# Output of a DFT surrogate for possibly hypothetical materials

ML-DFT (r2SCAN) run on Ta7Mo8IrN16 [P-1], (301) surface finished: work function φ = 4.19 eV
ML-DFT (r2SCAN) run on Ti5GaSb2(110) surface [I4/mcm] finished: work function φ = 4.18 eV
ML-DFT (r2SCAN) run on IrCd(011) surface [Pmma] finished: work function φ = 4.30 eV
ML-DFT (r2SCAN) run on Y3Zn2Al9(001) surface [Immm] finished: work function φ = 3.82 eV
ML-DFT (r2SCAN) run on SrSi(100) surface [Pnma] finished: work function φ = 2.04 eV
ML-r²SCAN+rVV10 run on Ta2NbMoTe8(100) surface [Imm2] finished: work function φ = 5.00 eV
ML-DFT (r2SCAN) run on Sc2GeTe(001) surface [I4_1/amd] finished: work function φ = 4.21 eV
ML-DFT (r2SCAN) run on Cu5Ga2O2(121) surface [Imma] finished: work function φ = 4.71 eV